ML estimates for real and hypothetical materials (not calculations):

When the (110) surface of Li2O2 (C2/m) (from the bulk band edges) is calculated with ML-HSE06 hybrid DFT, the E_vac − E_VBM is 5.5 eV.